| Crystal | Space group | Functional | Transverse speed of sound [km/s] |
|---|---|---|---|
| Li4TiO4 | P-1 | ML-DFT-r2SCAN | 4.23 |
| CuMg(SeO3)2 | P21/c | ML-DFT-r2SCAN | 2.91 |
| NaBaLuSi2O7 | P21/m | ML-DFT-r2SCAN | 2.97 |
| Cd2ZnTe2S | Cmc21 | ML-r2SCAN+rVV10 | 1.81 |
| CeTi4Te8 | F-43m | ML-DFT-r2SCAN | 1.87 |
| SrIn3 | P4/mmm | ML-DFT-r2SCAN | 1.87 |
| Sc5Ti3InGa6Cu7 | P1 | ML-DFT-r2SCAN | 3.06 |
| TaNb2Te5 | C2221 | ML-r2SCAN+rVV10 | 2.04 |